Estimates, from a fitted model

For each compound: ML-estimated lattice parameter a [Å]; ML-estimated average volume per atom [Å³]; ML-estimated thermal conductivity [W/(m K)]; ML-estimated heat of formation [eV/at.]
LiAl0.55Co0.45O2 (No. 166) 2.932 8.2 6.7 -2.46
O10OsAl3 (P63/mmc) 6.59 13.2 6.5 -2.23
Sn4Mn8Ba3 (No. 186) 4.776 25 2.61 -0.30
Mo0.16Cr0.04Nb0.2Ta0.2Ti0.2W0.2Si2 (No. 180) 4.856 14.0 16.6 -0.45
MnKClO3F (No. 188) 6.64 16.9 1.40 -1.74
rocksalt CeC 5.387 18.7 11.7 -0.48
YC3 (No. 221) 4.021 13.2 37.2 -0.05
ErSi2 (Fd-3m) 4.493 17.8 25.2 -0.53
RbCoF4 (I-4c2) 7.27 15.1 2.07 -2.52
ScSiRh (No. 193) 7.05 15.8 13.2 -1.13
PbZr0.79Ti0.21O3 (No. 161) 5.499 14.0 1.29 -2.66
Mo0.6W0.4S2 (No. 194) 3.159 17.7 77 -0.96
Au0.13Pd0.87Te2 (No. 164) 4.065 24 15.5 -0.28
Mn1.05Co1.95TeO6 (No. 148) 6.92 11.0 3.93 -1.53
K3V2Cl9 (P63/mmc) 6.97 26 1.10 -1.87
Sr14MnBi11 (No. 142) 13.32 36 0.76 -0.94
YbFe3B4O12 (No. 155) 9.59 9.7 6.4 -2.47
SnAlKO4 (No. 148) 6.081 15.9 3.00 -2.49
Mo2Mn (No. 227) 6.35 14.6 15.9 0.04
Ta0.85Er0.15 (No. 229) 4.627 19.7 17.7 0.04
La3Y1.76Ga3.24SnO14 (No. 150) 8.46 13.7 1.67 -3.06
Ga4Ce (No. 139) 4.340 20 17.4 -0.49
YAl0.08Ga1.92 (No. 191) 4.330 21 17.8 -0.70
Pb0.9306Sn0.0094Au1.94Ag0.12 (Fd-3m) 8.98 21 18.2 -0.02
BePtCl6 (R-3) 7.30 23 1.88 -0.97
La0.9Mn0.1F0.92Br2 (No. 194) 6.96 26 1.33 -2.93
Cr0.5W0.5B2 (P6/mmm) 3.055 8.2 33.3 -0.34
Ni0.74Cu0.26 (No. 225) 3.555 11.0 150 -0.03
Gd1.71Y0.29O3 (No. 206) 10.90 15.6 5.4 -3.81
Sn6Co6Sc (No. 191) 5.704 16.4 10.9 -0.24
In6Ir4Y (No. 121) 8.36 20 7.9 -0.38
Cs2CBr6 (No. 225) 10.81 35 0.461 -1.07